Crystal & Symmetry & Case & Method & Remark & Result \\
\hline
CaGa$_2$Se$_4$ (calcium selenogallate) & Fddd, no. 70 & Ga-site Mg & ML-HSE & further charges may be stable & (0/-) thermodynamic transition level above the valence band edge 0.32 eV \\
sodium zirconium iridium oxide NaZr$_2$IrO$_8$ & C2/m, no. 12 & - & ML-r²SCAN & - & hole mass 3.5 m_e \\